Properties predicted by machine learning for possibly hypothetical materials (not first-principles results):

ML-r2SCAN+rVV10 predicts that amorphous Sb3Se80S17 (remark: a learned potential made the glass) has a density ρ of 3.9 g cm⁻³.
ML-r2SCANh predicts that K2Zn4W4SiO16F6 (space group C2/m) (remark: without LO-TO splitting) has a highest-frequency Γ mode without LO–TO splitting of 1031 cm^-1.
ML-r2SCAN predicts that the NpMnKO6 (0001) surface (space group P312) (from the bulk band edges) has an IP of 4.5 eV.
ML-r2SCAN+rVV10 gives C8H10Cd2N4O10S (space group P-1) a direction-averaged phonon thermal conductivity of the isotopically pure crystal at 300 K from the Boltzmann transport equation with r2SCAN of 1.3 W/m·K.
ML-r2SCAN predicts that YScB2O6 (space group R-3) has an effective mass of electrons of 2.0 m0.
ML-r2SCAN predicts that Ir3ZrY2 (space group P63/mmc) has a modulus of rigidity of 58 GPa.
ML-r2SCAN gives the Ir3Sn3Ni13Sc5 (151) surface (space group Cmmm) a γ_surf of 1.9 J/m^2.
ML-r2SCAN predicts that Cu3YO3 (space group Im-3) has an effective mass of electrons of 0.7 m0.
ML-r2SCAN gives the Sn6O (120) surface (space group P2221) an electron work function of 4.4 eV.
ML-r2SCAN gives a-Ta0.45Mg0.39Hf0.16O1.835 (remark: a learned potential made the glass) a static dielectric constant ε0 of 16.
ML-r2SCAN+rVV10 predicts that InMn2AgSe4 (space group I-4) (remark: without LO-TO splitting) has a highest-frequency Γ mode without LO–TO splitting of 226 cm^-1.
ML-HSE06+SOC predicts that ZnO/Al0.875Ga0.125N on GaN(0001) (remark: this method failed a lab check) has a valence band offset of ZnO with respect to Al0.875Ga0.125N of 0.6 eV.